- Na₃CePu₂S₆ (sodium cerium plutonium sulfide) (P2₁/m), (001) slab: ML-r2SCAN+rVV10 IP 2.5 eV
- WGe₂P₄ (P6₃/mmc), (0001) slab: ML-r2SCAN IP 5.4 eV
- CaGeO₄ (P2₁2₁2₁), (100) slab: ML-r2SCAN IP 6.1 eV
- Zn₂Sc₂O₅ (zinc scandium oxide) (P2₁), (010) slab: ML-r2SCAN+rVV10 IP 6.0 eV
- K₂MgCl₄ (potassium magnesium chloride) (Imma), (101) slab: ML-r2SCAN IP 6.5 eV
- SrZr2(CN2)5 (Pmmm), (011) surface: ML-r2SCAN IP 6.2 eV
- vanadium dioxyfluoride (Pnma), (100) slab: ML-r2SCAN+rVV10 IP 9.3 eV
- Bi₂MnS₄ (bismuth manganese sulfide) (C2/m), (201̄) slab: ML-r2SCAN IP 4.9 eV
- La₂Zn₂O₅ (lanthanum zinc oxide) (C2/c), (101̄) slab: ML-r2SCAN IP 5.0 eV
- Zn₇Si₃O₁₂Te (P4̄3n), (110) slab: ML-r2SCAN IP 6.5 eV
- Rb₂KSbF₆ (I4/m), (001) slab: ML-r2SCAN+rVV10 IP 5.2 eV
- RaSrCrAmO₆ (C2/c), (331) slab: ML-r2SCAN+U IP 4.1 eV
- scandium borate (C2/c), (101̄) slab: ML-r2SCAN+rVV10 IP 7.3 eV
- Na4Zr5O12 (P-3m1), (0001) surface: ML-r2SCAN IP 4.9 eV
- Ba2NiO3 (P21), (110) surface: ML-r2SCAN IP 2.6 eV
- aluminium chloride (R3̄c), (213̄1) slab: ML-r2SCAN IP 8.2 eV
- CsAsS3 (P21), (001) surface: ML-r2SCAN+rVV10 IP 5.0 eV
- ordered GaAs₀.₈₇₅P₀.₁₂₅ (F4̄3m), (331) slab: ML-r2SCAN IP 5.2 eV
- InSi₄C₄N (R3m), (112̄0) slab: ML-r2SCAN IP 5.1 eV
- NaAcTi2O6 (Imm2), (010) surface: ML-r2SCAN IP 6.3 eV
- Cu₂CdSiSe₂S₂ (C2), (100) slab: ML-r2SCAN IP 5.0 eV
- PaPrO₄ (protactinium praseodymium oxide) (Cmc2₁), (110) slab: ML-r2SCAN (remark: 4f levels left out) IP 5.5 eV
- In₂TeCl₄ (I4/m), (100) slab: ML-r2SCAN+rVV10 IP 7.2 eV
- Be4As2Se (P42/nmc), (210) surface: ML-r2SCAN+rVV10 IP 5.0 eV